Provenance: each value below was estimated by a machine-learned model emulating the named method, and none was calculated or measured. Some random noise has been added.

Q: What is the ML-estimated DFT (r2SCAN) segregation energy (energy change on moving the dopant from inside the semiconductor to its most stable interface site) for As on a host lattice site at the plane of contact between Pt₂Si and SiGe(100) (remark: an idealized interface)? A: 0.1 eV.
Here the binding energy (positive if they attract) (between neutral defects) for Zn on Si's site next to interstitial Ta in diamond cubic Si (Fd-3m) is given by ML-estimated hybrid DFT (HSE06) as 2.38 eV.
The ML-estimated DFT (r2SCAN) data give the relaxed work of adhesion for the Os(0001)/ReB₂(11-20) junction incorporating Cl at 13.4 atoms per nm² (remark: not checked against measurements) as 1.8 J m⁻².
The ML-estimated DFT (r2SCAN) number for the segregation energy of an extra W atom between lattice sites located at the Si(110)/Os boundary (remark: an idealized interface) is about -2.0 eV.
For Ni on Ge's site next to interstitial Co in zinc-blende SiGe (F-43m, an ordered alloy), the association energy (neutral defects, positive = bound) expected from ML-estimated hybrid DFT (HSE06) is 1.29 eV.
Based on ML-estimated hybrid DFT (HSE06), the cumulative binding energy for the dopant-decorated vacancy SnC3V in diamond-cubic Ge (Fd-3m) (remark: all defects neutral) is estimated at 1.0 eV.
With ML-estimated hybrid DFT (HSE06), the trapping energy (energy released when the neutral cluster binds one more neutral interstitial) for Si (silicon) containing a single Zn interstitial attached to the vacancy-centred Ga4V cluster is 2.8 eV.
Modelling the RuAl(110)-on-YAlO₃(100) interface carrying B at a coverage of 0.17 ML (remark: this method failed a lab check: a work of adhesion's change between two substrates) with ML-estimated r²SCAN+rVV10, one finds that the relaxed separation work (lower of the values for leaving the impurity on the film or on the substrate) is 1.6 J m⁻².
When the zirconium–scandium complex (Zr(i)–Sc(i)) in rock-salt MgO is treated with ML-estimated hybrid DFT (HSE06), the E_bind for neutral pair from neutral constituents (> 0 is attractive) is 3.88 eV.
For the chromium–nickel complex (Cr_C–Ni_i) in diamond (C), we find the ML-estimated hybrid DFT (HSE06) pair binding energy for neutral defects (positive means attraction) to be about 4.74 eV.
For Rh on Ge(100) with substitutional B at the interface (remark: an idealized interface), ML-estimated DFT (r2SCAN) gives the segregation energy (minimum dopant energy over interface sites minus its energy within the semiconductor) as about -0.5 eV.
ML-estimated hybrid DFT (HSE06) | a W monovacancy neighboring Li in an interstitial position in 2H-WSe$_{2}$ (P6$_{3}$/mmc) | pairing energy (> 0 is attractive) for neutral pair from neutral constituents | 2.0 eV
Within ML-estimated hybrid DFT (HSE06), the pairing energy (positive = bound) for neutral pair from neutral constituents for an interstitial Cl atom complexed with an interstitial Co atom in GaSb (gallium antimonide) comes to about 0.5 eV.
We consider a single In atom replacing Si placed at the La₀.₆Sc₀.₄O₁.₅-on-SiGe(100) interface (remark: an idealized interface; a learned potential made the glass), for which the ML-estimated DFT (r2SCAN) energy of segregation (dopant at the optimal interface site minus dopant in the semiconductor) is -0.2 eV.
The short answer is that the ML-estimated DFT (r2SCAN) interfacial work of separation (both surfaces relaxed, impurity retained by the one that binds it more strongly) for the TiAl(101)/ZrO2-terminated BaZrO₃(001) interface after the addition of S impurities at 1.1e15 cm⁻² (remark: not checked against measurements) is 0.24 J m⁻².
Within the ML-estimated hybrid DFT (HSE06) approximation, the binding energy E$_{b}$ (positive if bound) for neutral pair from neutral constituents for a beryllium–iron defect pair (Be$_{Ge}$–Fe$_{Ge}$) in zinc-blende SiGe (modeled as an ordered alloy) takes the value 0.5 eV.
